| formula | method | remark | electron barrier from the first layer into the second [eV] |
|---|---|---|---|
| HgxMg1−xSe (x = 0.625)/AlAs1−xSbx (x = 0.9375) heterojunction, strained to InAs (110) | ML-HSE06+SOC | this method failed a lab check | 1.4 |
| GaAs1−xPx (x = 0.875)/GaAs1−xPx (x = 0.9375) heterojunction, strained to GaP (110) | ML-HSE06+SOC | this method failed a lab check | 0.0 |
| AlAs1−xSbx (x = 0.875)/AlxGa1−xSb (x = 0.375) heterojunction, strained to Zn0.25Cd0.75Se (001) | ML-HSE06+SOC | this method failed a lab check | 0.1 |
| Al0.25Ga0.75As0.75P0.25/Al0.875Ga0.125As0.1875Sb0.8125 heterojunction, strained to GaSb (001) | ML-HSE06+SOC | this method failed a lab check | 0.8 |